Estimated by a model fitted to DFT

fluorite CeO2, Al atom occupying a Ce site paired with a Co_i interstitial by surrogate HSE06 -> binding energy of the pair in charge state +4 1.4 eV
silicon, Si-site C with an adjacent Si vacancy, q = 0 by estimated r2SCAN -> rate-limiting migration barrier 2.52 eV
SnO2 (P42/mnm), mobile interstitial Fe carrying total charge +1, rutile by surrogate HSE06 -> hopping barrier for long-range diffusion 0.26 eV
zinc-blende SiGe (F-43m), H_Ge-Cr_i complex, an ordered alloy by surrogate HSE06 -> binding energy (positive if they attract) (Fermi level at the conduction band's bottom) 1.56 eV
HfZrO4 (Pc), P_O substitutional defect next to Ag occupying one Hf site, an ordered alloy by surrogate HSE06 -> energy released by the reaction Ag_Hf(-1) + P_O(+5) → Ag_Hf–P_O(+4) 4.19 eV
monoclinic HfO2 (P21/c), Fe on Hf's site next to interstitial Li by ML-estimated HSE06 -> binding energy (positive if they attract) (Fe_Hf(0) + Li_i(+1) → Fe_Hf–Li_i(+1)) 0.39 eV
bulk 2H-MoS2, B on Mo's site next to Be on Mo's site by ML-predicted HSE06 -> binding energy of the neutral pair 0.99 eV
bixbyite In2O3, Al_In-Be_In complex by estimated HSE06 (remark: shallow levels aren't counted) -> energy of the +1/0 transition above the valence band top 0.99 eV
InGaZnO4 (P2/m), Mg substituting for In as a nearest neighbour of one Re atom in place of a host In atom, an ordered alloy by ML-estimated HSE06 -> binding energy (positive if they attract) (Fermi level at mid-gap) 1.09 eV
rutile GeO2 (P42/mnm), extra Ge atom between lattice sites immediately neighbouring the O vacancy by ML-HSE06 -> binding energy (positive if they attract) (v_O(0) + Ge_i(0) → v_O–Ge_i(0)) 2.91 eV
GaN, Si on interstitial sites in the 0 charge state, wurtzite by surrogate HSE06 -> hopping barrier for long-range diffusion 1.37 eV
ZnO, Ti_int in charge state +2, wurtzite by ML-r2SCAN -> kinetic barrier to long-range diffusion 1.13 eV
wurtzite AlN (P63mc), Si on Al's site next to Sr on Al's site by surrogate HSE06 -> binding energy evaluated at the valence band's top -0.15 eV
BeO (P63mc), Mo_i in the 0 charge state, wurtzite by ML-HSE06 -> diffusion barrier 1.76 eV
zinc-blende AlAs, complex of one W atom in place of a host Al atom and one I atom in place of a host As atom at nearest-neighbour separation by estimated HSE06 -> neutral binding energy 1.33 eV
bulk hexagonal BN, single Co interstitial immediately neighbouring the N monovacancy by ML-predicted HSE06 -> binding energy (attraction positive) for v_N(-1) + Co_i(0) → v_N–Co_i(-1) 3.16 eV